Estimates from a network trained on simulations for known or invented materials (not first-principles results):

barium yttrium indium selenide Ba2YInSe5 in No. 36 by ML-HSE06 => below-bandgap Fresnel reflectance 0.174
Sm2(CO2)3 in No. 14 by ML-HSE06 => below-bandgap Fresnel reflectance 0.082
NaAl3(SO4)2(OH)6 in No. 166 by ML-HSE06 => below-bandgap Fresnel reflectance 0.0487
strontium thulium copper sulfide SrTmCuS3 in No. 63 by ML-HSE06 => below-bandgap Fresnel reflectance 0.164
TiPu7O16 in Immm by ML-HSE06 => below-bandgap Fresnel reflectance 0.158
YScO2Se in No. 99 by ML-r²SCAN => below-bandgap Fresnel reflectance 0.145
ordered In0.875Ga0.125Sb in No. 216 by ML-r2SCAN and r2SCAN+rVV10 => below-bandgap Fresnel reflectance 0.362
strontium magnesium iridium oxide Sr3MgIrO6 in No. 15 by ML-PBEsol+U => below-bandgap Fresnel reflectance 0.163
barium neodymium bismuth oxide Ba2NdBiO6 in No. 12 by ML-r²SCAN => below-bandgap Fresnel reflectance 0.128
Zn4AgB5Pb2O16 in No. 5 by ML-r²SCAN => below-bandgap Fresnel reflectance 0.119
thallium tantalum sulfide Tl3TaS4 in No. 217 by ML-HSE06 => below-bandgap Fresnel reflectance 0.181
lanthanum yttrium oxide LaY15O24 in No. 5 by ML-HSE06 => below-bandgap Fresnel reflectance 0.095